Machine-learning estimates, not calculations

compound & method & remark & work of separation [J/m²] \\
\hline
orthorhombic SrNbO$_{3}$(010)/tetragonal ZnAl$_{2}$Se$_{4}$(100) & surrogate r²SCAN+rVV10 & this method failed a lab check: work of separation & 0.97 \\
cubic Pd$_{3}$Sn(110)/tetragonal Cu$_{2}$CdGeSe$_{4}$(103) & surrogate r²SCAN+rVV10 & this method failed a lab check: work of separation & 1.53 \\
cubic Pd(100)/orthorhombic Sb$_{2}$S$_{3}$(100) & surrogate r²SCAN+rVV10 & this method failed a lab check: work of separation & 1.77 \\
orthorhombic NiB(010)/orthorhombic VB(010) & surrogate r²SCAN+rVV10 & - & 5.96 \\
Ni(001) in contact with Fe2P-type Pd$_{2}$Si(10$\bar{1}$1) & surrogate r²SCAN+rVV10 & this method has passed no lab check, and failed one on pairs that react & 3.45 \\
tetragonal Zr$_{2}$Ni(110)/cubic HfB$_{12}$(111) & surrogate r²SCAN+rVV10 & - & 6.94 \\
rhombohedral HgIn(10$\bar{1}$4)/monoclinic Nb$_{6}$C$_{5}$(11$\bar{1}$) & surrogate r²SCAN+rVV10 & - & 2.37 \\
Pm-3n V3Sb(110) on Pm-3m ThRh3(100) & surrogate r²SCAN+rVV10 & - & 6.13 \\
Ga(010) in contact with rock salt-type NbC(001) & surrogate r²SCAN+rVV10 & this method has passed no lab check, and failed one on pairs that react & 1.57 \\
trigonal PtSe$_{2}$(0001)/hexagonal Sc$_{5}$Si$_{3}$(10$\bar{1}$0) & surrogate r²SCAN+rVV10 & - & 1.97 \\
Pd(111) in contact with MnP-type PtSi(111) & surrogate r²SCAN+rVV10 & this method has passed no lab check, and failed one on pairs that react & 3.51 \\
cubic Ta(100)/cubic Pt(100) & surrogate r²SCAN+rVV10 & - & 5.78 \\
I4/mmm ZrH2(101) on P-3m1 CaZn2As2(0001) & surrogate r²SCAN+rVV10 & this method failed a lab check: work of separation & 1.28 \\
orthorhombic MoGe$_{2}$(001)/trigonal CaMg$_{2}$N$_{2}$(0001) & surrogate r²SCAN+rVV10 & this method failed a lab check: work of separation & 2.17 \\
cubic ScSe(100)/hexagonal Pt$_{2}$Si$_{3}$(10$\bar{1}$0) & surrogate r²SCAN+rVV10 & - & 1.69 \\
cubic C(111)/orthorhombic SrCaGe(100) & surrogate r²SCAN+rVV10 & - & 1.79 \\
tetragonal IrO$_{2}$(101)/orthorhombic AlO$_{2}$H(100) & surrogate r²SCAN+rVV10 & this method failed a lab check: work of separation & 2.6 \\
Pm-3m Ni3Si(100) on P42/mnm RuO2(100) & surrogate r²SCAN+rVV10 & - & 2.96 \\
cubic MgTe$_{2}$(100)/orthorhombic CaSO$_{4}$(010) & surrogate r²SCAN+rVV10 & - & 0.46 \\
cubic Na$_{2}$Te(110)/monoclinic YTaO$_{4}$(001) & surrogate r²SCAN+rVV10 & - & 0.68 \\
Imm2 Cu2GeTe3(010) on P-31m Ta2N(11-2-1) & surrogate r²SCAN+rVV10 & - & 1.98 \\
cubic HoTe(100)/tetragonal SnO$_{2}$(110) & surrogate r²SCAN+rVV10 & this method failed a lab check: work of separation & 1.86 \\
R-3m RbLuO2(0001) on P-3m1 SrMg2As2(0001) & surrogate r²SCAN+rVV10 & - & 0.26 \\
tetragonal CuAl$_{2}$(101)/tetragonal SmSF(001) & surrogate r²SCAN+rVV10 & this method failed a lab check: work of separation & 1.04 \\
I-42m Cu2ZnGeS4(110) on Fm-3m ZrO2(110) & surrogate r²SCAN+rVV10 & - & 0.89 \\
trigonal GeO$_{2}$(10$\bar{1}$1)/orthorhombic Ba$_{2}$ZnBi$_{2}$(010) & surrogate r²SCAN+rVV10 & - & 1.4 \\
orthorhombic La$_{3}$TaO$_{7}$(001)/tetragonal AlGaAs$_{2}$(001) [zincblende (100)] & surrogate r²SCAN+rVV10 & - & 1.28 \\
hexagonal GaN(0001)B/cubic Si(111) & surrogate r²SCAN+rVV10 & - & 2.42 \\
cubic YIr$_{2}$(111)/tetragonal V$_{3}$S(110) & surrogate r²SCAN+rVV10 & - & 3.1 \\
hexagonal Pm(0001)/tetragonal Cs$_{2}$HgO$_{2}$(001) & surrogate r²SCAN+rVV10 & this method failed a lab check: work of separation & 1.24 \\
cubic Ge(100)/rhombohedral KHoS$_{2}$(0001) & surrogate r²SCAN+rVV10 & - & 0.31 \\
NiAl(110) on WO3(001) (monoclinic tungsten trioxide structure) & surrogate r²SCAN+rVV10 & this method failed a lab check: a work of adhesion's change between two substrates & 1.16 \\